Estimated by a model fitted to DFT

polar orthorhombic HfO2, Fe on Hf's site next to a vacancy of Hf by estimated HSE06 => neutral binding energy 0.57 eV
SiC (F-43m), migration of interstitial Sc, 3C, charge +1 by ML-estimated r2SCAN => migration enthalpy 2.02 eV
α-Al2O3, first-neighbour pair formed by a single Cl atom replacing O and Lu at a site normally held by Al by ML-HSE06 => binding energy of the complex formed via Cl_O(+1) + Lu_Al(0) → Cl_O–Lu_Al(+1) 0.32 eV
ZrO2 (P42/nmc), vacancy-mediated Mn diffusion, tetragonal, on Zr's site, paired with a vacancy of Zr, charge -3 by surrogate HSE06 => rate-limiting migration barrier 3.13 eV